Surrogate-model predictions

Crystal  Theory  Remark  Work of separation [J/m²]
Pm-3m HoRh(110) on I4/mcm V5Si3(101)  estimated r2SCAN+rVV10  -  3.43
Pnma ZrPtGe(001) on P41212 Ti5Si4(100)  estimated r2SCAN+rVV10  -  3.71
orthorhombic Ag2BaSnSe4(010)/tetragonal PtS(101) junction  estimated r2SCAN+rVV10  -  0.86
Pm-3m YZn(100) on R-3m NaScO2(0001)  estimated r2SCAN+rVV10  this method failed a lab check: work of separation  0.61
R-3m Bi(0001) on Fm-3m Ag(111)  estimated r2SCAN+rVV10  -  0.98
Im-3m Fe(100) on F-43m GaP(100)  estimated r2SCAN+rVV10  this method failed a lab check: work of separation  2.92
cubic Yb(100)/hexagonal Hf(0001) junction  estimated r2SCAN+rVV10  -  2.21
P-3m1 HfS2(0001) on Cmcm InI(001)  estimated r2SCAN+rVV10  -  0.27
P6/mmm TaB2(0001) on Pm-3m AuZn(100)  estimated r2SCAN+rVV10  -  3.67
Pt(001) on Si-ended Mo5Si3(110) (W5Si3 structure)  estimated r2SCAN+rVV10  this method has passed no lab check, and failed one on pairs that react  4.42
Pnma CuSbS2(001) on Fm-3m NaBr(100)  estimated r2SCAN+rVV10  -  0.25
Pt3Sn(111)/berlinite-structured GaPO4(01−12) stack  estimated r2SCAN+rVV10  this method failed a lab check: a work of adhesion's change between two substrates  0.89